RbLuO2 (space group P63/mmc) | ML-DFT-r2SCAN | isotropic average of the lattice thermal conductivity tensor at 300 K without isotopic disorder (phonon Boltzmann equation, r2SCAN meta-GGA) 9.7 W/m-K